Estimates, from a fitted model

# ML-estimated atomic volume Ω [Å³]; ML-estimated melting point T_m [K]; ML-estimated linear thermal expansion coefficient [10⁻⁶ K⁻¹]
Li₂Sr₃Se₄O₁₂: 15.29 1095 21.6
SrH₄Br₂O₂: 15.21 641 27.5
Na₁₀Ge₄O₁₃: 13.85 1328 17.5
Li2HgAs4O12: 12.36 979 10.0
P2₁/c Cu₂Sb₂S₃O₂: 18.01 861 12.3
WSeCl₄: 27.0 488 27.6
YbNaK₂Cl₆: 28.1 979 26.4
Nb2As3: 18.03 1790 8.8
Li₂KI₃O₉: 15.14 712 31.7
Ba3H14S3N2O16: 11.03 705 25.7
Al₃Ca₂K₁₃O₁₃: 17.67 1243 20.9
NdBaGe₂S₆: 24.2 1323 12.5
Au₇Mn₃BrO₁₃: 14.01 1172 9.6
Ba4SmBi3O10: 18.86 1514 13.0
AuBr₉Sb₉: 32.4 535 28.2
Cs₂GePt₃S₆: 26.1 1117 22.2
C₅H₇BrSi₂Pd: 12.74 518 24.0
AlH9Zr2Ge2: 9.57 893 14.5
Mg₀.₈Tl₀.₂: 22.8 745 25.3
Pbam TeI₂O: 31.9 509 30.1
P4/mmm CeCo2BN2: 11.07 1792 9.2
Fe₂LaLiK₂O₆: 13.88 1517 15.0
Ba₀.₈₂Ca₀.₁₈ZrO₃: 14.49 2621 8.0
NiHOF: 9.08 1090 15.6